Estimates from a network trained on simulations for possibly hypothetical materials

ML-r²SCAN+rVV10 run on Sc3SbCl6F26 (Pna21) finished: average electron effective mass = 17 m_e
ML-r2SCAN run on PtY electrode on a-Al2O3 (remark: a learned potential made the glass) finished: W_sep (unrelaxed) = 2.4 J m-2
ML-DD-RSH-CAM run on Sr3Ge4P6 (P21/m, No. 11), antimony-on-germanium substitution (Sb_Ge) (remark: further charges may be stable) finished: (0/+) charge transition level above the VBM = 1.0 eV
ML-r2SCAN run on KBa2RuNb2O9(10-10) surface (P63/mmc, No. 194) finished: workfunction = 3.5 eV
ML-r²SCAN+D4 run on Ti7VWS12 (Pmmm) finished: K_0 = 96 GPa
ML-r²SCAN+rVV10 run on amorphous zirconium barium titanium oxide (Ba/(Zr+Ba+Ti) = 0.31, Ti/(Zr+Ba+Ti) = 0.21) (remark: a learned potential made the glass) finished: per-atom formation energy = -3.5 eV atom⁻¹
ML-r²SCAN+rVV10 run on Ba3CaPa2O9 (P-3m1, No. 164) finished: formation energy = -3.6 eV atom⁻¹
ML-r²SCAN+rVV10 run on Si2BP(010) surface (Cc, No. 9) finished: IP = 5.2 eV
ML-r²SCAN+rVV10 run on Si14H13O5P (P-1) finished: valence-band hole effective mass = 2.8 m_e
ML-HSE06 run on a-Ge–Te–Se (29 at.% Ge, 20 at.% Te and 51 at.% Se) (remark: a learned potential made the glass) finished: predicted energy gap excluding band tails = 1.9 eV
ML-r2SCAN run on EuCo2As2 (I4/mmm, No. 139) (remark: without LO-TO splitting) finished: highest optical phonon frequency at Γ = 259 cm⁻¹
ML-r2SCAN run on Ni2MnSi2 (P-3m1, No. 164), Mn–Si antisite pair, charge: 0 finished: formation energy of a pair of neighbouring anti-site defects = 1.7 eV
an ML model of a dielectric-dependent hybrid+SOC run on interface of NaTa0.25Sb0.75O3 with KTaO3 (substrate: KTa0.5Nb0.5O3(001)) (remark: this method failed a lab check) finished: valence band offset (first layer relative to the second layer) = -0.3 eV
ML-r²SCAN+rVV10 with HSE06 band edges run on trigonal HfTe2(0001) contact on orthorhombic CoAsS(010) (remark: this method failed a lab check) finished: electron Schottky barrier = 0.8 eV
ML-r2SCAN run on amorphous Si43Ta35Mg18Ti4 oxide (remark: a learned potential made the glass) finished: ΔE_form = -2.9 eV atom⁻¹
an ML model of a learned potential run on a-Ga–Ge–As–S (8 at.% Ga, 41 at.% Ge, 2 at.% As and 49 at.% S) finished: dens. = 3.6 g/cm³